{"formula": "interface of InₓGa₁₋ₓAs (x = 0.375) with InₓAl₁₋ₓAs (x = 0.5625), coherently strained to (110)-oriented Ge", "xc": "ML-HSE06 with spin–orbit coupling", "remark": "this method failed a lab check", "electron barrier from the first layer into the second [eV]": 0.2}
{"formula": "interface of ZnₓMg₁₋ₓSe (x = 0.875) with InₓAl₁₋ₓAs (x = 0.4375), coherently strained to (001)-oriented Si₀.₄₃₇₅Ge₀.₅₆₂₅", "xc": "ML-HSE06 with spin–orbit coupling", "remark": "this method failed a lab check", "electron barrier from the first layer into the second [eV]": 0.1}